ML estimates for real and hypothetical materials (not calculations).

[ML-r2SCAN+rVV10, quasi-harmonic to first order] Sr2AlV4Ga3S12 [P1]: α_V/3 at 300 K (r2SCAN) = 9.7 ppm/°C
[ML-r2SCAN, quasi-harmonic to first order] Zr4Ta2O13 [Cmmm]: α_V/3 at 300 K (r2SCAN) = 3.2 ppm/°C
[ML-r²SCAN] trigonal BeB2N2 [No. 156]: orientation-averaged linear expansion coefficient α(300 K) = 4.4 ppm/°C
[ML-r2SCAN, quasi-harmonic to first order] tetragonal Tb2AsPO8 [No. 88]: α_V/3 at 300 K (r2SCAN) = 6.5 ppm/°C
[ML-r²SCAN] tetragonal Ta3Si2 [No. 127]: orientation-averaged linear expansion coefficient α(300 K) = 6.6 ppm/°C
[ML-r2SCAN, quasi-harmonic to first order] triclinic P4S10 (phosphorus pentasulfide) [No. 2]: α_V/3 at 300 K (r2SCAN) = 23.3 ppm/°C
[ML-r2SCAN, quasi-harmonic to first order] cubic Laves phase Ir2Ho: α_V/3 at 300 K (r2SCAN) = 7.8 ppm/°C
[ML-r2SCAN+rVV10] cubic AlSc3Sb4 [No. 215]: orientation-averaged linear expansion coefficient α(300 K) = 4.9 ppm/°C